Surrogate-model predictions

* quartz (SiO2) (P3221), S_O-Se_O complex: estimated HSE06 binding energy (Fermi level at the valence band's top) 0.43 eV
* cubic BN, substitutional F on the N site and C substituting for B on neighbouring sites: ML-estimated HSE06 energy released by the reaction C_B(0) + F_N(0) → C_B–F_N(0) 2.67 eV
* α-Al2O3, complex of zirconium in place of one aluminum atom and an extra, interstitial copper atom: surrogate HSE06 binding energy (positive if they attract) (Fermi level at mid-gap) -0.07 eV
* 4H-SiC, Li_i interstitial beside S on the Si site: ML-HSE06 pair binding energy at total charge +2 -0.04 eV
* bulk 2H-MoS2, first-neighbour pair formed by Li at an interstitial site and a single Ag atom replacing Mo: estimated HSE06 stabilization energy of the pair in Ag_Mo(-1) + Li_i(+1) → Ag_Mo–Li_i(0) 0.62 eV
* Hf0.5Zr0.5O2 in hafnia's polar orthorhombic form, with Hf and Zr in alternate (001) planes, complex of arsenic replacing an oxygen atom and an extra, interstitial cobalt atom: ML-predicted HSE06 binding energy (Fermi level at the conduction band's bottom) 0.55 eV
* InGaZnO4 (P2/m), beryllium atom occupying a zinc site paired with a nitrogen atom occupying an oxygen site, an ordered alloy: ML-HSE06 binding energy of the neutral pair -0.01 eV
* diamond, Cr substituting for C paired with Ti replacing a C atom: estimated HSE06 binding energy evaluated at the conduction band's bottom 1.31 eV
* sinoite (Si2N2O), substitutional P on the Si site with substitutional Lu on the Si site as its nearest neighbour: ML-estimated HSE06 binding energy of the -4 complex -0.98 eV
* ferroelectric orthorhombic HfO2, single O interstitial directly beside one Li atom in place of a host Hf atom: ML-predicted HSE06 binding energy (positive if they attract) (Li_Hf(0) + O_i(+1) → Li_Hf–O_i(+1)) 2.19 eV
* hexagonal La2O3 (P-3m1), 1NN complex of substitutional Mo on the La site with the La vacancy: ML-HSE06 reaction energy gain for Mo_La(+2) + v_La(-3) → Mo_La–v_La(-1) 1.11 eV
* fluorite CeO2, Mo_Ce-Li_i pair: estimated HSE06 binding energy (positive if they attract) (between neutral defects) 0.73 eV